Estimated by a model fitted to DFT

When the Ge_Ga-K_i pair in wurtzite GaN is calculated with ML-estimated HSE06, the binding energy with the Fermi level at the valence band's top is -0.44 eV.

When an extra, interstitial Cu atom beside substitutional Al on the C sublattice in C (space group Fd-3m) is calculated with ML-predicted HSE06 (remark: shallow levels aren't counted), the charge transition level (+1/0) below the conduction band minimum is 4.94 eV.